# Surrogate-model predictions for known or invented materials (not calculations)

When an Os (0001)/WO₃ (−101) stack is calculated with ML-r2SCAN+rVV10 with HSE06 band edges, the electron barrier is 0.07 eV. When a Pd (111)/GaN (10−10) stack is calculated with ML-r2SCAN+rVV10 with HSE06 band edges, the electron barrier is 1.77 eV. We ran ML-r2SCAN+rVV10 with HSE06 band edges on a TiAl (101)/PbO (001) stack and found that its electron barrier is 0.57 eV. When a Sn (100)/Ta₂O₅ (111) stack is calculated with ML-r2SCAN+rVV10 with HSE06 band edges, the electron barrier is 0.98 eV. When an Al₃Sc (111)/Si₂N₂O (110) stack is calculated with ML-r2SCAN+rVV10 with HSE06 band edges, the electron barrier is 3.71 eV. We ran ML-r2SCAN+rVV10 with HSE06 band edges on a Cu (111)/KBr (110) stack and found that its electron barrier is 2.30 eV. We ran ML-r2SCAN+rVV10 with HSE06 band edges on a Ta (110)/Na₂O (111) stack and found that its electron barrier is 2.33 eV. When Cd(0001) on La2SiO5(100) (X1 oxyorthosilicate structure) is calculated with ML-r2SCAN+rVV10 with HSE06 band edges, the electron barrier is 2.55 eV. We ran ML-r2SCAN+rVV10 with HSE06 band edges on a Zn (0001)/Li₂O (111) stack and found that its electron barrier is 4.47 eV. When Y(0001) on LiF(001) (rock salt structure) is calculated with ML-r2SCAN+rVV10 with HSE06 band edges, the electron barrier is 4.21 eV. When an Ir (001)/MgWO₄ (010) stack is calculated with ML-r2SCAN+rVV10 with HSE06 band edges, the electron barrier is 1.10 eV. We ran ML-r2SCAN+rVV10 with HSE06 band edges on Ru(0001) on GaPO4(01−12) (berlinite structure) and found that its electron barrier is 2.62 eV. We ran ML-r2SCAN+rVV10 with HSE06 band edges on Rh(001) on LiF(001) (rock salt structure) and found that its electron barrier is 6.41 eV. When a Pd (111)/MoO₃ (100) stack is calculated with ML-r2SCAN+rVV10 with HSE06 band edges, the electron barrier is 0.40 eV. When an Ag (111)/MgAl₂O₄ (001) stack is calculated with ML-r2SCAN+rVV10 with HSE06 band edges, the electron barrier is 3.26 eV. When Nb(110) on MgWO4(−111) (wolframite structure) is calculated with ML-r2SCAN+rVV10 with HSE06 band edges, the electron barrier is 0.71 eV. When a W (110)/LaAlO₃ (11−20) stack is calculated with ML-r2SCAN+rVV10 with HSE06 band edges, the electron barrier is 1.37 eV. We ran ML-r2SCAN+rVV10 with HSE06 band edges on a Rh (111)/Li₂CO₃ (001) stack and found that its electron barrier is 4.35 eV. When a Co (0001)/GaPO₄ (01−12) stack is calculated with ML-r2SCAN+rVV10 with HSE06 band edges, the electron barrier is 2.60 eV. When a Ni (111)/bixbyite-type In₂O₃ (110) stack is calculated with ML-r2SCAN+rVV10 with HSE06 band edges, the electron barrier is -0.11 eV. When a Zn (0001)/Sc₂O₃ (110) stack is calculated with ML-r2SCAN+rVV10 with HSE06 band edges, the electron barrier is 2.10 eV. When a Pb (111)/LaGaO₃ (010) stack is calculated with ML-r2SCAN+rVV10 with HSE06 band edges, the electron barrier is 2.51 eV. We ran ML-r2SCAN+rVV10 with HSE06 band edges on Nb(110) on TiO2-ended SrTiO3(001) (cubic perovskite structure) and found that its electron barrier is 0.06 eV. We ran ML-r2SCAN+rVV10 with HSE06 band edges on a Cu (111)/SrO (110) stack and found that its electron barrier is 1.86 eV.